Estimated by a model fitted to DFT

tetragonal Hf5Te4 (110)/monoclinic Pd7Se2 (001) interface by estimated r2SCAN+rVV10 => work of interfacial separation 1.92 J m-2
P63mc CdS(0001)B on R-3m KLaTe2(0001) by estimated r2SCAN+rVV10 => work of interfacial separation 0.68 J m-2
Pd (111)–Zr-terminated Zr2SnC (0001) interface by estimated r2SCAN+rVV10 (remark: this method has passed no lab check, and failed one on pairs that react) => work of separation (WoS) 5.25 J m-2
CoAl (110)–BiOCl (001) interface by estimated r2SCAN+rVV10 (remark: this method failed a lab check: a work of adhesion's change between two substrates) => work of separation (WoS) 0.44 J m-2
P21/m MoTe2(001) on R-3m KErS2(10-14) by estimated r2SCAN+rVV10 (remark: this method failed a lab check: work of separation) => work of interfacial separation 0.32 J m-2
P-3m1 PdTe2(0001) on Fm-3m Th(110) by estimated r2SCAN+rVV10 => work of interfacial separation 2.54 J m-2
α-Pt2Si (101)/cubic LaNi2 (110) interface by estimated r2SCAN+rVV10 => work of interfacial separation 3.37 J m-2
hexagonal Ti (10-11)/rhombohedral Pt2Te3 (0001) interface by estimated r2SCAN+rVV10 => work of interfacial separation 2.2 J m-2
hexagonal ScTe (10-13)/fluorite ThO2 (111) interface by estimated r2SCAN+rVV10 (remark: this method failed a lab check: work of separation) => work of interfacial separation 1.13 J m-2
R-3c LaAlO3(01-12) on Cmc21 Ca3Ti2O7(100) by estimated r2SCAN+rVV10 => work of interfacial separation 1.24 J m-2
CsCl-type LiTl (111)/orthorhombic ScAlN2 (010) [wurtzite (10-10)] interface by estimated r2SCAN+rVV10 (remark: this method failed a lab check: work of separation) => work of interfacial separation 1.64 J m-2
cubic CsPbCl3 (100)/cubic ZnAl2O4 (100) interface by estimated r2SCAN+rVV10 => work of interfacial separation 1.28 J m-2
bcc Na (110)/hexagonal Ru (10-10) interface by estimated r2SCAN+rVV10 => work of interfacial separation 1.77 J m-2
rhombohedral LaCuO3 (10-14)/rhombohedral PrAlO3 (11-20) interface by estimated r2SCAN+rVV10 (remark: this method failed a lab check: work of separation) => work of interfacial separation 3.34 J m-2
tetragonal NbTe4 (100)/β-MoTe2 (001) interface by estimated r2SCAN+rVV10 => work of interfacial separation 0.33 J m-2
cubic VN (100)/spinel MgSc2S4 (100) interface by estimated r2SCAN+rVV10 (remark: this method failed a lab check: work of separation) => work of interfacial separation 0.74 J m-2
cubic NiAl (110)/hexagonal ZrB2 (0001) interface by estimated r2SCAN+rVV10 => work of interfacial separation 4.19 J m-2
tetragonal Co2B (101)/α-BiTaO4 (010) interface by estimated r2SCAN+rVV10 (remark: this method failed a lab check: work of separation) => work of interfacial separation 0.61 J m-2
hexagonal Ti3Se4 (10-10)/4H SiC (11-20) interface by estimated r2SCAN+rVV10 (remark: this method failed a lab check: work of separation) => work of interfacial separation 1.5 J m-2
fcc Pt (100)/tetragonal CoGa3 (111) interface by estimated r2SCAN+rVV10 => work of interfacial separation 4.26 J m-2
Ag (001)–YF3 (111) interface by estimated r2SCAN+rVV10 (remark: this method failed a lab check: a work of adhesion's change between two substrates) => work of separation (WoS) 0.48 J m-2
bcc Cr (100)/tetragonal SrS2 (112) interface by estimated r2SCAN+rVV10 (remark: this method failed a lab check: work of separation) => work of interfacial separation 2.61 J m-2
tetragonal MoSi2 (001)/cubic RhSi (100) interface by estimated r2SCAN+rVV10 => work of interfacial separation 3.29 J m-2
R-3m Y2C(0001) on Pmn21 Cu2HgSiS4(010) by estimated r2SCAN+rVV10 (remark: this method failed a lab check: work of separation) => work of interfacial separation 2.57 J m-2